Estimated by a model fitted to DFT

| formula | space group | case | functional | remark | result |
|---|---|---|---|---|---|
| tetragonal InGaAs$_{2}$ | P$\bar{4}$m2, tetragonal | interstitial Ti (Ti$_{\mathrm{i}}$) diffusion, ordered zinc-blende, q=+1 | surrogate r²SCAN | - | migration barrier 1 eV |
| C | Fd-3m | As on C's site next to interstitial K | ML-predicted HSE | shallow levels aren't counted | (+2/+1) defect level above the top of the valence band 3.52 eV |
| ZrO2 | P42/nmc | Ta migration by the vacancy mechanism, tetragonal, on Zr's site, paired with a vacancy of Zr, charge -3 | surrogate HSE | - | migration barrier 3.52 eV |
| monoclinic Al$_{2}$O$_{3}$ | C2/m, monoclinic | interstitial N (N$_{\mathrm{i}}$) diffusion, θ-phase, q=+3 | estimated r²SCAN | - | migration barrier 1.16 eV |
| β-Ga$_{2}$O$_{3}$ | C2/m, monoclinic | Cd–Mo complex (Cd$_{\mathrm{Ga}}$–Mo$_{\mathrm{Ga}}$) | surrogate HSE | - | E$_{bind}$ (energy cost of separating the pair) for Fermi level at the host's own trapped hole's level 0.27 eV |
| tetragonal ZrSiO$_{4}$ | I4$_{1}$/amd, tetragonal | interstitial Ge (Ge$_{\mathrm{i}}$) diffusion, zircon-type, q=+2 | ML-estimated HSE | - | migration barrier 0.86 eV |
| zinc-blende CdTe | - | I–Li complex (I$_{\mathrm{Te}}$–Li$_{\mathrm{i}}$) | ML-predicted HSE | - | E$_{bind}$ (energy cost of separating the pair) for I$_{\mathrm{Te}}^{+1}$ + Li$_{\mathrm{i}}^{+1}$ ⇌ (I$_{\mathrm{Te}}$-Li$_{\mathrm{i}}$)$^{+2}$ -0.3 eV |
| bixbyite Y$_{2}$O$_{3}$ | - | Hf–Cu complex (Hf$_{\mathrm{Y}}$–Cu$_{\mathrm{i}}$) | ML-HSE | - | E$_{bind}$ (energy cost of separating the pair) for Fermi energy at mid-gap -0.01 eV |
| 4H-SiC | P6$_{3}$mc, hexagonal | complex formed by H at an interstitial site and vanadium at an interstitial site | ML-predicted HSE | - | E$_{bind}$ (energy cost of separating the pair) for Fermi energy at mid-gap 1.81 eV |
| zinc-blende InP | F$\bar{4}$3m, cubic | F–Y complex (F$_{\mathrm{P}}$–Y$_{\mathrm{In}}$) | ML-predicted HSE | shallow levels aren't counted | (+2/+1) defect level below the bottom of the conduction band 0.52 eV |
| diamond cubic Si | Fd$\bar{3}$m, cubic | Be–Na complex (Be$_{\mathrm{i}}$–Na$_{\mathrm{i}}$) | ML-predicted HSE | - | E$_{bind}$ (energy cost of separating the pair) for Be$_{\mathrm{i}}^{0}$ + Na$_{\mathrm{i}}^{+1}$ ⇌ (Be$_{\mathrm{i}}$-Na$_{\mathrm{i}}$)$^{+1}$ 0.41 eV |
| monoclinic HfZrO$_{4}$ | Pc, monoclinic | C–Zn complex (C$_{\mathrm{O}}$–Zn$_{\mathrm{Zr}}$), ordered alloy phase | ML-predicted HSE | shallow levels aren't counted | (0/-4) defect level above the top of the valence band 3.7 eV |
| wurtzite AlN | - | In–Y complex (In$_{\mathrm{Al}}$–Y$_{\mathrm{Al}}$) | ML-estimated HSE | shallow levels aren't counted | (+1/0) defect level above the top of the valence band 0.13 eV |
| h-BN | P6$_{3}$/mmc, hexagonal | N–Co complex (N$_{\mathrm{B}}$–Co$_{\mathrm{i}}$) | surrogate HSE | shallow levels aren't counted | (-1/-2) defect level below the bottom of the conduction band 0.02 eV |
| alpha-quartz SiO$_{2}$ | P3$_{2}$21, trigonal | complex formed by P incorporated on the O sublattice and vanadium at an interstitial site | ML-estimated HSE | - | E$_{bind}$ (energy cost of separating the pair) for Fermi energy at the conduction band edge 0.24 eV |
| rutile (TiO$_{2}$) | - | In–vacancy complex (In$_{\mathrm{Ti}}$–V$_{\mathrm{O}}$) | surrogate HSE | - | E$_{bind}$ (energy cost of separating the pair) for Fermi level at the host's own trapped hole's level 0.12 eV |
| hexagonal BeO | P6$_{3}$mc, hexagonal | diffusion of the Cu$_{\mathrm{Be}}$-V$_{\mathrm{Be}}$ complex, wurtzite, q=-4 | ML-r²SCAN | - | migration barrier 1.88 eV |
| monoclinic HfO$_{2}$ | P2$_{1}$/c, monoclinic | vacancy–K complex (V$_{\mathrm{Hf}}$–K$_{\mathrm{i}}$) | ML-predicted HSE | - | E$_{bind}$ (energy cost of separating the pair) for V$_{\mathrm{Hf}}^{-2}$ + K$_{\mathrm{i}}^{+1}$ ⇌ (V$_{\mathrm{Hf}}$-K$_{\mathrm{i}}$)$^{-1}$ 3.04 eV |
| zinc-blende GaAs | F$\bar{4}$3m, cubic | P–Zn complex (P$_{\mathrm{Ga}}$–Zn$_{\mathrm{Ga}}$) | ML-HSE | - | E$_{bind}$ (energy cost of separating the pair) for Fermi energy at mid-gap 0.62 eV |
| wurtzite GaN | P63mc | Lu on Ga's site next to N on Ga's site | ML-HSE | - | E$_{bind}$ (energy cost of separating the pair) for Lu$_{\mathrm{Ga}}^{0}$ + N$_{\mathrm{Ga}}^{+1}$ ⇌ (Lu$_{\mathrm{Ga}}$-N$_{\mathrm{Ga}}$)$^{+1}$ 0.67 eV |
| trigonal La$_{2}$O$_{3}$ | P$\bar{3}$m1, trigonal | diffusion of the Se$_{\mathrm{O}}$-V$_{\mathrm{O}}$ complex, hexagonal, q=+2 | surrogate r²SCAN | - | migration barrier 1.74 eV |
| cubic AlAs | F$\bar{4}$3m, cubic | diffusion of the Ca$_{\mathrm{Al}}$-V$_{\mathrm{Al}}$ complex, zinc-blende, q=-4 | surrogate HSE | - | migration barrier 2.12 eV |
| alpha-quartz GeO$_{2}$ | P3$_{1}$21, trigonal | S–Fe complex (S$_{\mathrm{O}}$–Fe$_{\mathrm{i}}$) | ML-estimated HSE | - | E$_{bind}$ (energy cost of separating the pair) for S$_{\mathrm{O}}^{0}$ + Fe$_{\mathrm{i}}^{+2}$ ⇌ (S$_{\mathrm{O}}$-Fe$_{\mathrm{i}}$)$^{+2}$ 0.41 eV |
| beta-Si$_{3}$N$_{4}$ | P6$_{3}$/m, hexagonal | O–Te complex (O$_{\mathrm{N}}$–Te$_{\mathrm{N}}$) | estimated HSE | shallow levels aren't counted | (+2/0) defect level above the top of the valence band 3.06 eV |
| zinc-blende SiGe | F-43m | interstitial Co next to interstitial H, an ordered alloy | surrogate HSE | - | E$_{bind}$ (energy cost of separating the pair) for Fermi energy at mid-gap 0.85 eV |
| rhombohedral LaAlO$_{3}$ | - | B–C complex (B$_{\mathrm{Al}}$–C$_{\mathrm{i}}$) | ML-HSE | - | E$_{bind}$ (energy cost of separating the pair) for B$_{\mathrm{Al}}^{0}$ + C$_{\mathrm{i}}^{+1}$ ⇌ (B$_{\mathrm{Al}}$-C$_{\mathrm{i}}$)$^{+1}$ 1.58 eV |
| 2H-WSe$_{2}$ | - | C–Mg complex (C$_{\mathrm{Se}}$–Mg$_{\mathrm{W}}$) | estimated HSE | - | E$_{bind}$ (energy cost of separating the pair) for C$_{\mathrm{Se}}^{0}$ + Mg$_{\mathrm{W}}^{0}$ + h⁺ ⇌ (C$_{\mathrm{Se}}$-Mg$_{\mathrm{W}}$)$^{+1}$ 1 eV |
| cubic MgO | Fm$\bar{3}$m, cubic | S–S complex (S$_{\mathrm{O}}$–S$_{\mathrm{O}}$) | ML-predicted HSE | - | E$_{bind}$ (energy cost of separating the pair) for neutral pair from neutral constituents 0.07 eV |
| monoclinic InGaZnO$_{4}$ | P2/m, monoclinic | La–vacancy complex (La$_{\mathrm{Zn}}$–V$_{\mathrm{Ga}}$), ordered alloy phase | ML-HSE | shallow levels aren't counted | (-1/-2) defect level above the top of the valence band 1.44 eV |
| c-In$_{2}$O$_{3}$ | - | C–Mn complex (C$_{\mathrm{In}}$–Mn$_{\mathrm{In}}$) | surrogate HSE | - | E$_{bind}$ (energy cost of separating the pair) for neutral pair from neutral constituents 0.45 eV |
| 2H-MoS$_{2}$ | P6$_{3}$/mmc, hexagonal | Nb–Sc complex (Nb$_{\mathrm{Mo}}$–Sc$_{\mathrm{Mo}}$) | ML-estimated HSE | - | E$_{bind}$ (energy cost of separating the pair) for Fermi energy at the valence band edge -0.14 eV |